| Formula | Space group | System | Functional | Energy of formation [eV] |
|---|---|---|---|---|
| Zn₂NiW₂TeO₁₂ | P2/c, #13 | neutral oxygen vacancy, in the oxygen-rich limit | ML-HSE | 2.36 |
| Te₄As₃ | R3̄m, #166 | neutral arsenic vacancy, in the arsenic-rich limit | ML-r2SCAN+rVV10 | -0.14 |
| La3ScO6 | Cmc21 | neutral O vacancy, O-rich | ML-r²SCAN | 6.52 |
| HgTcO₄ | C2/c, #15 | neutral technetium vacancy, in the technetium-rich limit | ML-r²SCAN | 8.01 |
| BaNd₂Ca₂O₇ | I4/mmm, #139 | neutral neodymium vacancy, in the neodymium-rich limit | ML-r2SCAN+U | 11.79 |
| Cu₂ZnTiO₄ | C2/m, #12 | neutral oxygen vacancy, in the oxygen-rich limit | ML-r²SCAN | 4.34 |
| Ba3PtO6 | C2/m | neutral O vacancy, O-rich | ML-r²SCAN | 0.87 |
| NbPdSi₈ | P3̄1c, #163 | neutral niobium vacancy, in the niobium-rich limit | ML-r2SCAN+rVV10 | 3.44 |
| W₁₆Mo₁₅Ru | Cm, #8 | neutral ruthenium vacancy, in the ruthenium-rich limit | ML-r²SCAN | 2.64 |
| CdZnSnSb₂Te | P3m1, #156 | neutral antimony vacancy, in the antimony-rich limit | ML-r2SCAN+rVV10 | 1.72 |
| OsNbO₄ | P4̄2₁m, #113 | neutral oxygen vacancy, in the oxygen-rich limit | ML-r²SCAN | 4.58 |
| Tl2O2Se | Pnnm | neutral Se vacancy, Se-rich | ML-r²SCAN | 1.07 |
| RbLaSnSe3 | P21/m | neutral Rb vacancy, Rb-rich | ML-r2SCAN+rVV10 | 3.37 |
| BaNiInO4 | P31c | neutral O vacancy, O-rich | ML-r²SCAN | 1.52 |
| Zn₆GeSi₂Te₁₂ | I4̄2m, #121 | neutral tellurium vacancy, in the tellurium-rich limit | ML-r²SCAN | 1.65 |
| Au₃Pa₇O₁₉ | P6₃/m, #176 | neutral oxygen vacancy, in the oxygen-rich limit | ML-r²SCAN | 3.29 |
| Hg₂Ga₂S₅ | C2, #5 | neutral mercury vacancy, in the mercury-rich limit | ML-r²SCAN | 2.33 |
| BiO₂ | Pbcn, #60 | neutral oxygen vacancy, in the oxygen-rich limit | ML-r²SCAN | 1.01 |
| Ca₂EuRuO₆ | Pc, #7 | neutral europium vacancy, in the europium-rich limit | ML-r²SCAN | 9.34 |
| AgNbO₄ | Pmm2, #25 | neutral oxygen vacancy, in the oxygen-rich limit | ML-r²SCAN | 0.47 |
| InCu₂ | Imma, #74 | neutral indium vacancy, in the indium-rich limit | ML-r²SCAN | 1.20 |
| Gd₃CoSi₃ | C2/m, #12 | neutral silicon vacancy, in the silicon-rich limit | ML-r²SCAN | 2.56 |
| Ba10As2S7 | P21/c | neutral S vacancy, S-rich | ML-r²SCAN | 5.06 |
| Nb₃Co | Pm3̄n, #223 | neutral niobium vacancy, in the niobium-rich limit | ML-r²SCAN | 2.87 |
| RbMnScSe₃ | Cmcm, #63 | neutral rubidium vacancy, in the rubidium-rich limit | ML-r2SCAN+rVV10 | 3.44 |
| Hf₆Ta₂BeSiC₂ | P2₁/m, #11 | neutral beryllium vacancy, in the beryllium-rich limit | ML-r²SCAN | 1.97 |
| NbO₂ | I4₁/a, #88 | neutral niobium vacancy, in the niobium-rich limit | ML-r²SCAN | 2.24 |
| SrSc₃Rh₈Zn₄ | Pm3̄m, #221 | neutral zinc vacancy, in the zinc-rich limit | ML-r²SCAN | 2.74 |
| Sr₅Al₂Ga₂B₂O₁₄ | Cm, #8 | neutral oxygen vacancy, in the oxygen-rich limit | ML-r²SCAN | 4.31 |
| Cu₂HfRuS₅ | Pnma, #62 | neutral sulfur vacancy, in the sulfur-rich limit | ML-r2SCAN+rVV10 | 2.66 |
| PtSn₂ | P2₁/c, #14 | neutral platinum vacancy, in the platinum-rich limit | ML-r²SCAN | 2.11 |
| Ge₄TeS₃ | Pmn2₁, #31 | neutral tellurium vacancy, in the tellurium-rich limit | ML-r2SCAN+rVV10 | 1.64 |